Surrogate-model predictions

{"formula": "zincite (ZnO)", "case": "scandium substituting for zinc next to an iron atom at an interstitial site", "xc": "surrogate HSE06", "binding energy at E_F = the conduction band's bottom [eV]": 0.06}
{"formula": "bixbyite In2O3", "case": "B occupying one In site next to a single C atom replacing O", "xc": "surrogate HSE06", "binding energy (Fermi level at mid-gap) [eV]": 2.45}
{"formula": "4H-SiC", "case": "interstitial N and one Mg atom in place of a host C atom side by side", "xc": "estimated HSE06", "binding energy of the complex formed via Mg_C(-2) + N_i(0) → Mg_C–N_i(-2) [eV]": 0.57}
{"formula": "silicon", "case": "complex of Te on the Si site and a Cr interstitial", "xc": "ML-predicted HSE06", "complex binding energy for total charge +1 [eV]": 0.71}
{"formula": "wurtzite GaN", "sg": "P63mc", "case": "oxygen atom at an interstitial site beside boron on the gallium site", "xc": "surrogate HSE06", "equilibrium binding energy at the conduction band's bottom [eV]": 0.35}
{"formula": "zinc-blende SiGe", "sg": "F-43m", "case": "silicon vacancy beside tantalum on the germanium site, an ordered alloy", "xc": "ML-HSE06", "binding energy (positive if they attract) (Ta_Ge(+1) + v_Si(-2) → Ta_Ge–v_Si(-1)) [eV]": 1.74}
{"formula": "rock-salt MgO", "case": "nearest-neighbor pair of Lu at a Mg site and substitutional F on the O sublattice", "xc": "ML-estimated HSE06", "charge-neutral pair binding energy [eV]": 0.77}
{"formula": "monoclinic HfO2", "case": "complex of a Hf vacancy and a Cu_i interstitial", "xc": "ML-predicted HSE06", "equilibrium binding energy at mid-gap [eV]": 3.96}